# Estimates from a network trained on simulations for possibly hypothetical materials (not first-principles results)

With ML-r2SCAN+rVV10, we obtain for a W(110) contact to monolayer PdS₂ a work of separation without relaxation of 4.94 J m-2.
Calculations on a neutral vacant nickel site in ordered NiGe₀.₇₅Si₀.₂₅ (No. 11) (nickel-rich environment) with ML-r2SCAN yield a formation enthalpy of 1.38 eV.
Calculations on BeZnSe₂ (No. 156) with ML-r2SCAN yield a compression modulus of 70 GPa.
Calculations on Ca₄As₂Te (No. 1) with ML-HSE06 yield a predicted band gap of 2.01 eV.
Calculations on IrNi₂Cr (No. 59) with ML-r2SCAN yield a plasma energy ħω_p of 3.24 eV.
With ML-r2SCAN+rVV10, we obtain for C2/m Ta2Te3(20-1) on P-1 HfZrO4(001) [baddeleyite (001)] (remark: this method failed a lab check) a work of separation per unit area of 0.38 J m-2.
Calculations on vacancy-mediated oxygen self-diffusion in PdKRbTeO₅ (No. 59) (ion charge: -2, path: the easiest) with ML-r2SCAN on a learned potential's paths yield a diffusion barrier of 0.86 eV.
Calculations on In₂SrN₂ (No. 166) with ML-r2SCAN yield a directionally averaged lattice thermal conductivity κ_l at 300 K for a monoisotopic composition (Peierls–Boltzmann equation, r2SCAN) of 14.5 W/mK.
Calculations on a neutral Ba vacancy in Ba2Ti3Te2O12 (P-3m1) (Ba-rich) with ML-r2SCAN yield a formation enthalpy of 8.86 eV.
With ML-r2SCAN+rVV10, we obtain for the (110) Sr₂CS₄ surface (No. 40) a VBM depth below vacuum of 6.09 eV.
With ML-r2SCAN+rVV10 with HSE06 band edges, we obtain for P212121 Ag2SiO3(001) on R-3m KSmS2(0001) (remark: 4f levels left out) a valence band offset (film relative to the substrate) of -0.25 eV.
Calculations on Ga₅Ca (No. 139) with ML-r2SCAN yield a mean linear CTE at 300 K of 19.3 ×10⁻⁶ K⁻¹.